Rough figures, taken from calculations and perturbed at random.

The approximate r2SCAN with hybrid band edges valence band offset (barrier for holes) for amorphous Ta0.8Zr0.2O2.4 on SiGe3 (remark: a learned potential made the glass; this method failed its lab check) is about 3.66 eV.
[approximate r2SCAN+rVV10 with HSE06 band edges] The conduction band step from PbFI to LaOCl for lanthanum oxychloride/PbFI bilayer is 1.70 eV.
The predicted migration barrier in the (0 0 1) plane for S migration by the vacancy mechanism in Al2O3 (R-3c, corundum, on O's site, paired with a vacancy of O, charge 0) (remark: At the highest saddle the closed shell isn't the lowest electronic state), using approximate DFT-HSE06, is 4.92 eV.
Applied to F on O's site next to Zn on In's site in bixbyite In2O3 (Ia-3), approximate DFT-HSE06 gives the (+/0) CTL above the VBM as about 0.78 eV.
Question: For cadmium telluride (110) on tin monoxide (001), what is the valence band step from SnO to CdTe in approximate r2SCAN+rVV10 with HSE06 band edges? Answer: about -0.32 eV.
Question: For Sn for Si in plane 2 (site 4, with 1 Ti and 4 Si as neighbours) at a contact of amorphous Ti0.50Si0.50 on Si, sample 15, what is the impurity segregation energy from the bulk in approximate HSE06 + SOC? Answer: about 0.1 eV.
For Si migration by the interstitial mechanism in ZnTe (F-43m, zinc-blende, charge 0), the approximate DFT-r2SCAN 3D migration energy barrier E$_m$ is about 1.07 eV.
Here the migration barrier in the (0 0 1) plane for Cl diffusing interstitially in 4H-silicon carbide (-1 charge state) is given by approximate DFT-r2SCAN as about 1.4 eV.
For the V$_{W}$–V$_{W}$ center in 2H-tungsten disulfide (remark: v_W–v_W(-2) may not be converged; v_W–v_W(-3) may not be converged), we find the approximate DFT-HSE06 (2−/3−) CTL below the CBM to be about 0.15 eV.
The approximate DFT-r2SCAN number for the E(Ge site, 4th atomic layer of Ge) − E(main interface site) of the GaAs/Ge(110) heterojunction with Si replacing an interfacial Ge atom (1.46 × 10¹⁴ atoms per square centimeter) is about 0.0 eV.
Approximate DFT-HSE06 | the V$_{O}$–Zr$_{Si}$ center in α-quartz silica | metastable (+/0) CTL below the CBM | 5.17 eV
Entry for the Ge/Si(001) interface: approximate DFT-HSE06 valence band step from Si to Ge = 0.77 eV.
The approximate DFT-HSE06 data give the association energy for neutral pair from neutral constituents (positive means attraction) for the N$_{Te}$–Cl$_{Te}$ center in cubic zinc telluride as 2.8 eV.
The table lists the approximate r2SCAN (VASP, relaxed) ΔΦ$_{Bn}$ for an atom of boron neighbouring 1 Ti in a cavity of the amorphous Ti$_{0.50}$Si$_{0.50}$ overlayer contacting the Si substrate (site 1 of sample 22) as 0.0 eV.
